Machine-learned estimates follow: all values approximate what the named method would give, and none is a calculation or measurement. Some random noise has been added.

With ML-estimated r2SCAN+rVV10, the relaxed separation energy per unit area for Pt(001) on delafossite-type PtCoO2(01-12) with an amount of F equivalent to 3/4 ML between them (remark: this method has passed no lab check, and failed one on pairs that react) is 2.4 J/m2.
We report the ML-estimated HSE06 binding energy (cost of moving the two defects far apart, all species neutral) for the 1NN complex of the Au_Al substitutional defect with the Au_i defect in zinc-blende AlAs as about 1.57 eV.
The ML-estimated HSE06 data give the pair binding energy (energy of the isolated neutral defects minus that of the neutral pair) for the Ca_Si substitutional defect as a nearest neighbour of the V_Si defect in SiGe, ordered as zinc blende (the real alloy is random) as 2.4 eV.
The short answer is that the ML-estimated r2SCAN bulk-to-interface segregation energy for interstitial Fe at the interface between Mg and Ge(001) (remark: an idealized interface) is -2.07 eV.
If ML-estimated HSE06 is used for a single Au interstitial in the first coordination shell of an interstitial Al atom in germanium, the resulting neutral-pair binding energy (positive when the pair is more stable than its separate neutral parts) is about 1.5 eV.
We report the ML-estimated HSE06 pair binding energy (neutral charge states, negative if unbound) for interstitial H with the Cl interstitial as its nearest neighbour in quartz-type GeO2 as 4.0 eV.
With exchange and correlation described by ML-estimated HSE06, the neutral binding energy (referenced to the two isolated neutral defects, positive if pairing is favoured) for substitutional C on the Ge site and the Nb_Ge substitutional defect side by side in Ge is 1.7 eV.
Evaluating the pair stabilization energy (energy saved by combining two neutral defects into a neutral complex) for an extra Mn atom between lattice sites directly beside one F atom in place of a host Sb atom in GaSb (F-43m) with ML-estimated HSE06 gives 2.3 eV.
For TiAl(101)/rhombohedral trifluoride-type AlF3(01-12) with Ti at a coverage of 1/2 ML between film and substrate (remark: this method failed a lab check: a work of adhesion's change between two substrates), we find the ML-estimated r2SCAN+rVV10 separation energy per unit area (after relaxation, impurity kept on the side that minimizes the energy) to be about 1.2 J/m².
In ML-estimated r2SCAN, the segregation energy (final minus initial energy as the dopant leaves the semiconductor interior for the best interface site) associated with In on a host lattice site at the buried interface of amorphous La0.6Al0.4O1.5-covered Ge(001) (remark: an idealized interface; a learned potential made the glass) is 0.19 eV.
What does ML-estimated HSE06 give for the stepwise interstitial binding energy of silicon containing an interstitial Ag atom attached to the vacancy-centred P2V cluster (remark: all defects neutral)? about 4.1 eV.
For a pair of adjacent defects in germanium comprising C substituting for Ge and a single C atom replacing Ge, the pair stabilization energy (energy saved by combining two neutral defects into a neutral complex) expected from ML-estimated HSE06 is -0.8 eV.
System: a complex of the Mg-on-Ge substitution and Be substituting for Si at nearest-neighbour separation in SiGe (F-43m) (remark: all defects neutral); functional: ML-estimated HSE06; pairwise binding energy: about 1.44 eV.
The ML-estimated HSE06 functional places the binding energy (drop in energy from two distant neutral defects to one neutral pair) for the Nb_Ge substitutional defect next to an interstitial N atom in SiGe (F-43m) at 3.2 eV.
Method: ML-estimated r2SCAN; property: bulk-to-interface transfer energy (dopant energy at the best interface site minus that in the semiconductor); structure: one vanadium atom in an interstitial position where amorphous Y2O3 meets Si(001) (remark: an idealized interface; a learned potential made the glass); value: about -0.1 eV.
If you need the best-site segregation energy for an extra C atom between lattice sites at the interface of Si(001) with an overlayer of Eu (remark: an idealized interface), ML-estimated r2SCAN gives -5.1 eV.
For reference, the ML-estimated r2SCAN segregation energy (dopant energy at the best interface site minus that inside the semiconductor) for Co at an interstitial site at the interface of LaOs2 on Si(111) (remark: an idealized interface) is about -1.7 eV.
